Rough figures, taken from calculations and perturbed at random.

Approximate HSE predicts the charge-state transition level (2+/3+) under the CBM for the complex formed by carbon on the oxygen site and an interstitial fluorine atom in bixbyite indium sesquioxide (remark: C_O–F_i(+3) can rearrange into a lower defect; C_O–F_i(+3) may not be converged; C_O–F_i(+2) can rearrange into a lower defect) to be about 0.1 eV.
The approximate HSE functional places the charge-state transition level (−/+) under the CBM for the complex formed by nitrogen on the carbon site and an interstitial oxygen atom in 4H-carborundum at 1.77 eV.
Checked the approximate HSE charge-state transition level (2−/0) under the CBM for the complex formed by hafnium on the zirconium site and an oxygen self-interstitial in monoclinic zirconium oxide (P21/c, no. 14) and got 3.2 eV.
The approximate HSE number for the charge-state transition level (−/0) under the CBM of the complex formed by gallium on the zirconium site and niobium on the zirconium site in baddeleyite (zirconium oxide) is 1.2 eV.
The approximate HSE result for the charge-state transition level (0/+) under the CBM of B on Ga's site next to interstitial F in wurtzite GaN (P63mc) (remark: B_Ga–F_i(+1) can rearrange into a lower defect; B_Ga–F_i can rearrange into a lower defect; the host may rearrange around B_Ga–F_i(+1)) is 2.6 eV.
Approximate HSE | the complex formed by a substitutional magnesium atom and a substitutional silicon atom in carbon (Fd-3m, no. 227) | charge-state transition level (0/+) under the CBM | about 5.1 eV
